Crystal; Functional; Remark; Conduction band offset (barrier for electrons) [eV]
a-Al0.6Zr0.4O1.7/SiGe stack; ML-r2SCAN with hybrid band edges; "a learned potential made the glass; this method failed a lab check"; 1.94
amorphous Hf0.9B0.1O1.95 on monolayer WSe2; ML-r2SCAN with hybrid band edges; "a learned potential made the glass; this method failed a lab check"; 1.53
a-In0.5Sr0.5O0.91N0.23/4H-SiC stack; ML-r2SCAN with hybrid band edges; "a learned potential made the glass; this method failed a lab check"; -1.63
a-Al0.5Sc0.5O0.91N0.39/Si stack; ML-r2SCAN with hybrid band edges; "a learned potential made the glass; this method failed a lab check"; 1.32
a-N2O5/InAs stack; ML-r2SCAN with hybrid band edges; "a learned potential made the glass; this method failed a lab check"; 3.70
amorphous Al2Be2S5 on 4H-SiC; ML-r2SCAN with hybrid band edges; "a learned potential made the glass; this method failed a lab check"; 1.01
a-Lu0.9Ga0.1O1.5/4H-SiC stack; ML-r2SCAN with hybrid band edges; "a learned potential made the glass; this method failed a lab check"; -0.07
amorphous Ho0.9In0.1O1.5 on GaN; ML-r2SCAN with hybrid band edges; "a learned potential made the glass; this method failed a lab check; 4f levels left out"; 0.67
a-Nd0.8Si0.2O0.97N0.42/GaN stack; ML-r2SCAN with hybrid band edges; "a learned potential made the glass; this method failed a lab check; 4f levels left out"; 1.18
a-Zr0.7Si0.3O1.22N0.52/InGaAs2 stack; ML-r2SCAN with hybrid band edges; "a learned potential made the glass; this method failed a lab check"; 2.14
a-Si0.6Al0.4O1.8/4H-SiC stack; ML-r2SCAN with hybrid band edges; "a learned potential made the glass; this method failed a lab check"; 2.17
a-Sc0.8Si0.2O1.6/4H-SiC stack; ML-r2SCAN with hybrid band edges; "a learned potential made the glass; this method failed a lab check"; 1.13